Machine-learning estimates, not calculations

[ML-r2SCAN+rVV10] Fd-3m Ca2Nb2O7(110) on P2/c ScTaO4(110): work of interfacial separation = 1.08 J m-2